Output of a DFT surrogate for possibly hypothetical materials (not first-principles results)

RbBr (space group Fm-3m) was studied in ML-r²SCAN+rVV10 (remark: without LO-TO splitting), where its top optical phonon equals 105 cm-1.
Cd2NSr4 (space group I4_1/amd, #141) was studied in ML-r2SCAN meta-GGA, where its energy of formation equals -0.47 eV/atom.
Within ML-r²SCAN+rVV10 with HSE06 band edges, F-43m BP(100) on P-3m1 CaMg2N2(0001) is found to have a valence offset (film less substrate) of 1.25 eV.
Hg2O8Pb3 (space group C2/m, #12) was studied in ML-r2SCAN meta-GGA, where its shear modulus equals 22.2 GPa.
An O interstitial in CeHfNO2 (space group Pna2_1, #33) (under the most favorable growth conditions for the defect) was studied in ML-r²SCAN with HSE06 band edges (remark: further charges may be stable), where its formation energy with Fermi level in mid gap equals 1.25 eV.
ZnCdSe (Zn content 18.75%)/InGaAs (In content 31.25%) grown on GaP(001) was studied in ML-HSE06 with spin–orbit coupling (remark: this method failed a lab check), where its hole barrier from the first layer into the second equals -0.79 eV.
The (010) surface of Mo2Ni3Ga (space group Pmm2) was studied in ML-r2SCAN meta-GGA, where its surface energy equals 2.50 J/m2.
Within an ML model of a dielectric-dependent hybrid with spin–orbit coupling, BaSnO3/LaScO3 grown on NaTaO3(001) (remark: this method failed a lab check) is found to have a hole barrier from the first layer into the second of -0.81 eV.